Machine-learning estimates, not calculations

Compound; Symmetry; Case; Theory; Remark; E(0/2-) - E_VBM [eV]
ZnGaInO4; #10; defect pair of a Zn-on-Ga antisite and a missing Zn atom, chemically ordered alloy; ML-predicted DFT-HSE06; shallow levels aren't counted; 1.62